These calculated values have been blurred a little, so none is exact

According to approximate hybrid DFT (HSE06), interstitial helium (He_i) diffusion in monoclinic hafnium dioxide (P21/c) (charge state 0) has a barrier to migration along the (1 0 0) plane of 1.55 eV. At the approximate hybrid DFT (HSE06) level, the aluminum-phosphorus pair (Al_Si–P_C) in 4H-carborundum (P63mc) shows a pairing energy (positive means attraction) for neutral defects of 3.59 eV.